Estimates from a network trained on simulations for known or invented materials (not first-principles results)

Task: estimate the ML-r2SCAN+rVV10 result for Fdd2 Y3Ge5 (010)/Pnma BaCu2Se2 (101) (remark: this method failed a lab check).
Answer: work of separation (WoS) 1.36 J/m^2

Q: What does ML-r2SCAN+rVV10 give for Cmc21 K2S3 (110)/4H SiC (10-10) (remark: this method failed a lab check)?
A: The work of separation (WoS) is 1.11 J/m^2.

Q: What does ML-r2SCAN+rVV10 give for P21/c Co2Al9 (101)/P42/mnm ZnSb2O6 (100) (remark: this method failed a lab check)?
A: The work of separation (WoS) is 3.79 J/m^2.

Task: estimate the ML-r2SCAN+rVV10 result for Fm-3m VN (100)/P6/mmm SrAg5 (0001) (remark: this method failed a lab check).
Answer: work of separation (WoS) 1.36 J/m^2